- BaMnP2O6 in R-3: ML-r2SCAN+U hole effective mass along the c axis 12.3 m_0
- V2InFeO8 in C2/m: ML-r2SCAN+U hole effective mass along the c axis 4.5 m_0
- NiPdPt2O6 in Cmmm: ML-r2SCAN+U hole effective mass along the c axis 0.74 m_0
- MgSrSbH in P3m1: ML-r2SCAN+rVV10 hole effective mass along the c axis 1.61 m_0
- Cd2RbAtSe6 in Cm: ML-r2SCAN meta-GGA hole effective mass along the c axis 1.27 m_0
- C20H24Cl2N8Ir in I4: ML-r2SCAN+rVV10 hole effective mass along the c axis 10.2 m_0
- TiMn3Ca3SrO12 in Amm2: ML-r2SCAN+U hole effective mass along the c axis 1.81 m_0
- ZrCuLiS3 in Cmcm: ML-r2SCAN meta-GGA hole effective mass along the c axis 0.76 m_0
- CeLi2AsN in I4/mcm: ML-r2SCAN meta-GGA hole effective mass along the c axis 0.66 m_0
- GaCoCu2Sr2O7 in Ima2: ML-r2SCAN+U hole effective mass along the c axis 1.40 m_0
- TlCdRbCl6 in P312: ML-r2SCAN+rVV10 hole effective mass along the c axis 21.5 m_0
- BiInB2O6 in R-3: ML-r2SCAN meta-GGA hole effective mass along the c axis 2.60 m_0
- CdSrBaSb2 in Cmc21: ML-r2SCAN+rVV10 hole effective mass along the c axis 0.50 m_0
- WSnCaO6 in P-31c: ML-r2SCAN meta-GGA hole effective mass along the c axis 4.1 m_0
- RbCu4As3O12 in Pccn: ML-r2SCAN meta-GGA hole effective mass along the c axis 11.3 m_0
- CuB2P5 in Cmmm: ML-r2SCAN meta-GGA hole effective mass along the c axis 0.43 m_0
- GdMgSbO in P4/nmm: ML-r2SCAN meta-GGA hole effective mass along the c axis 2.30 m_0
- Ca2SiB2O7 in P-421m: ML-r2SCAN meta-GGA hole effective mass along the c axis 8.6 m_0
- V7RuBa24O40 in I-4m2: ML-r2SCAN+U hole effective mass along the c axis 13.0 m_0
- Te2SeO7 in Pmn21: ML-r2SCAN+rVV10 hole effective mass along the c axis 2.16 m_0
- SnBeK2Te2Se2 in C2/c: ML-r2SCAN+rVV10 hole effective mass along the c axis 0.89 m_0
- BiNa3Cs2O4 in Ibam: ML-r2SCAN+U hole effective mass along the c axis 6.3 m_0
- Be2Sr2Rb3KH12 in P3: ML-r2SCAN meta-GGA hole effective mass along the c axis 2.96 m_0
- In2Li2Se2O3 in Pnma: ML-r2SCAN meta-GGA hole effective mass along the c axis 2.93 m_0